Estimates, from a fitted model

# ML-estimated band-gap energy [eV]; ML-estimated bulk modulus [GPa]; ML-estimated high-frequency permittivity
CaZrO0.58S2.42 = 2.44, 80, 6.8
K6MgCdHgSe6 = 2.45, 24, 4.09
Cs2Sn0.97In0.03I5.95 = 1.25, 10, 4.63
InSb0.98O0.02 = 0.19, 48, 15.7
Ba2GdTmSe5 = 2.12, 49, 6.1
LiCaAs0.02N0.98 = 2.05, 72, 5.1
DyNO4 [#15] = 4.63, 90, 3.16
ZnTe2S3 = 1.60, 28, 8.9
K2In2TeO3 = 2.04, 46, 4.32
MgSe0.05S0.95 = 5.15, 75, 5.1
La2Zr2O5S2 = 3.18, 120, 5.1
Eu2Nb2O7 [#227] = 2.04, 160, 5.6
AgCu2AsSe4 = 0.68, 62, 13.0
LaHo2.9Yb0.1S6 = 2.22, 78, 6.5
EuBi2SbTe6 = 0.24, 39, 27.1
CaNaPrS3 = 3.49, 49, 4.92